Predictions of a model fitted to DFT for possibly hypothetical materials:

When the (10-11) surface of Cs6BeBi2Te (R-3m) is calculated with ML-r²SCAN+rVV10, the surface formation energy is 0.23 J/m^2. We ran ML-r²SCAN on the (20-21) surface of LaCu2 (P6/mmm) and found that its surface formation energy is 1.07 J/m^2. We ran ML-r²SCAN+rVV10 on Sn4Ir4Y3 (100) (Immm) and found that its surface formation energy is 1.47 J/m^2. We ran ML-r²SCAN on the (331) surface of WNbTc2 (Fm-3m) and found that its surface formation energy is 3.03 J/m^2. We ran ML-r²SCAN on CaScO4La (010) (Ccc2) and found that its surface formation energy is 1.01 J/m^2. When the (100) surface of Na2TiO3 (Cmc21) is calculated with ML-r²SCAN, the surface formation energy is 0.51 J/m^2. When MgIrBa2 (0001) (R3m) is calculated with ML-r²SCAN+rVV10, the surface formation energy is 0.24 J/m^2. When CuRh2Sm2 (021) (Cmce) is calculated with ML-r²SCAN, the surface formation energy is 1.38 J/m^2. When Sn2InMg2Sr (01-11) (P-3m1) is calculated with ML-r²SCAN, the surface formation energy is 0.44 J/m^2. We ran ML-r²SCAN+rVV10 on VKBr6 (111) (C2/c) and found that its surface formation energy is 0.19 J/m^2. We ran ML-r²SCAN on Au3LiMg4 (0001) (R-3m) and found that its surface formation energy is 0.84 J/m^2. When CaCdBeSO4Cl4 (151) (Amm2) is calculated with ML-r²SCAN, the surface formation energy is 0.27 J/m^2.